Learned estimates of DFT results for real and hypothetical materials (not calculations):

We ran ML-r²SCAN on La6Au5As (Cmmm, orthorhombic) and found that its Im ε_inter at ħω = 0.5 eV is 71.
We ran ML-r²SCAN on Y2Ni2Zn3 (C2/m, monoclinic) and found that its hyperbolic spectral bandwidth Δ(ħω) is 0.000 eV.
When Cd2H3Br (P-3m1, trigonal) is calculated with ML-r²SCAN, the vibrational free energy at 200 K is 81.8 meV per atom.
We ran ML-r2SCAN+U on NaCo7F16 (Cmmm) and found that its density ρ is 4.25 g/cm3.
When La24In7BO48 (Cm) is calculated with ML-r²SCAN, the ⟨ħω_LO⟩ is 58.8 meV.
We ran ML-r²SCAN on YbTaVFe (I4/mmm, tetragonal) and found that its maximum on-site magnetic moment is 1.80 μB.
When Si_N in YAl3N4 (Cm, monoclinic) (at the allowed chemical potentials that minimize its formation energy) is calculated with ML-r2SCAN with HSE06 band edges (remark: further charges may be stable), the E_f(q = +2, E_F = E_VBM) is -0.84 eV.
We ran ML-r2SCAN+rVV10 on CaPdBi (F-43m, cubic) and found that its resistivity–mean free path product (ρλ) is 13.3 ×10⁻¹⁶ Ω m².
When Ta6BiPd23Pt3Pb (I4/mmm, tetragonal) is calculated with ML-r²SCAN, the stiffness matrix element C11 is 282 GPa.
When In(HfO3)Br (Pbca) is calculated with ML-r2SCAN+rVV10, the estimated smallest direct band-gap energy E_g,dir is 3.41 eV.
We ran ML-r2SCAN+rVV10 on Sb2SrRu (Cmcm, orthorhombic) and found that its degree of spin polarization of the current is 8 %.
When BaRaSr4Os2O16 (P2/c, monoclinic) is calculated with ML-r2SCAN+U, the estimated smallest direct band-gap energy E_g,dir is 0.53 eV.
We ran ML-r²SCAN on Hf6Zn5Ga (Immm, orthorhombic) and found that its Im ε_inter at ħω = 1.25 eV is 26.5.
We ran ML-r2SCAN+rVV10 on Si6H10O5 (C2) and found that its density ρ is 1.59 g/cm3.
When Ba12Pt5Fe (C2/m, monoclinic) is calculated with ML-r2SCAN+rVV10, the density of states at the Fermi energy is 0.61 per eV per atom.
We ran ML-r²SCAN on Nb4SiSe8 (R3m) and found that its Debye temperature from the mean phonon frequency is 351 K.